Machine-learning estimates, not calculations

{"compound": "SiC", "space_group": "P63mc", "system": "Y substituting C and migrating via a C vacancy in the +3 charge state, 4H", "method": "surrogate r2SCAN", "hopping barrier for long-range diffusion [eV]": 5.17}